Q: What does ML-r2SCAN, quasi-harmonic to first order give for orthorhombic NiRh$_{2}$B$_{2}$ (space group Immm)?
A: The direction-averaged linear expansion coefficient α$_{L}$(300 K) computed with the r2SCAN functional is 8.5 ppm/K.

Q: What does ML-r2SCAN, quasi-harmonic to first order give for monoclinic Bi$_{2}$Sn$_{3}$In$_{7}$ (space group P2/m)?
A: The direction-averaged linear expansion coefficient α$_{L}$(300 K) computed with the r2SCAN functional is 20.6 ppm/K.

Task: estimate the ML-r2SCAN, quasi-harmonic to first order result for TlMoO4 (space group Pnnm).
Answer: direction-averaged linear expansion coefficient α$_{L}$(300 K) computed with the r2SCAN functional 17.1 ppm/K

Q: What does ML-r2SCAN, quasi-harmonic to first order give for orthorhombic ReSm$_{2}$C$_{2}$ (space group Pnma)?
A: The direction-averaged linear expansion coefficient α$_{L}$(300 K) computed with the r2SCAN functional is 6.6 ppm/K.

Q: What does ML-r2SCAN give for tetragonal SnMgLi$_{2}$S$_{4}$ (space group I$\bar{4}$)?
A: The average linear thermal expansivity at T = 300 K is 10.2 ppm/K.

Q: What does ML-r2SCAN give for monoclinic Ti$_{7}$Ca$_{4}$SiN$_{12}$ (space group Pm)?
A: The average linear thermal expansivity at T = 300 K is 8.5 ppm/K.

Q: What does ML-r2SCAN, quasi-harmonic to first order give for BiHf16Ti5O44 (space group P-42m)?
A: The direction-averaged linear expansion coefficient α$_{L}$(300 K) computed with the r2SCAN functional is 8.6 ppm/K.

Task: estimate the ML-r2SCAN, quasi-harmonic to first order result for tetragonal Al$_{2}$ZnZr$_{3}$ (space group P4/mmm).
Answer: direction-averaged linear expansion coefficient α$_{L}$(300 K) computed with the r2SCAN functional 9.2 ppm/K